Machine-learning estimates, not calculations

diamond cubic Si (space group Fd-3m), interstitial Cr paired with a Cr atom at an interstitial site; ML-HSE06 (remark: shallow levels aren't counted); ε(+2/+1) referenced to the valence band edge: 0.51 eV
beta-Si3N4, In_Si-Lu_Si complex; estimated HSE06 (remark: shallow levels aren't counted); ε(-1/-2) − E_V: 1.62 eV
2H-MoS2 (space group P63/mmc), one Cl atom in place of a host S atom immediately neighbouring a single F atom replacing S; ML-estimated HSE06 (remark: shallow levels aren't counted); ε(+2/+1) referenced to the valence band edge: 0.22 eV
polar orthorhombic HfO2 (space group Pca21), Lu occupying one Hf site adjacent to a vacant Hf site; ML-estimated HSE06 (remark: shallow levels aren't counted); -2/-3 thermodynamic level (from VBM): 2.02 eV